Estimates, from a fitted model

For each compound: ML-estimated band-gap energy [eV]; ML-estimated Debye characteristic temperature [K]; ML-estimated compression modulus [GPa]; ML-estimated zero-frequency dielectric constant
EuCr3BO12 | 1.81 323 45.1 7.9
Mn0.0008V0.0192ZnO | 3.27 422 141 8.6
P21 Zn2RuSI0.21O6.79 | 2.48 358 74 8.6
CsPbBr2.52Cl0.48 | 2.46 123 15.9 24.4
ordered Cd0.5Zn0.5Sr2N2 | 1.41 319 72 14.6
Cs1.5K0.5ZnGe3Te8 | 1.13 137 15.6 11.0
Sr3RuCl9 | 2.28 219 30.9 7.5
MgSnTeF | 1.03 208 43.2 21.3
NaIn0.65Fe0.35O2 | 2.60 449 113 12.1
F-43m Ga3As2P | 1.82 369 79 12.4
SmTa0.1Nb0.9O4 | 4.72 420 161 19.1
AlBi2Se2BrF4 | 1.71 202 39.7 25.4
CsPb0.73Sn0.27I3 | 1.44 112 13.4 26.3
ZnIn2Se3.37Te0.63 | 1.73 201 37.1 10.5
Cd0.9Zn0.1Se | 1.78 189 54 9.6
CuNaSe4 | 1.29 189 27.3 13.1
Li2Nd2Ru3O10 | 0.20 437 153 20.9
As1.9P0.1Se3 | 1.91 177 18.9 13.4
CrCu7Se5Cl | 0.94 216 68 13.8
HoAgP4O12 | 5.47 397 64 7.2
InAsSe4 | 1.80 163 21.1 12.2
Cs2.92Rb0.08Y2Br9 | 5.18 136 13.9 7.8
Si0.86Ta0.14S2 | 2.37 240 17.6 6.9
Si0.3Ge0.7O2 | 5.87 437 53 6.1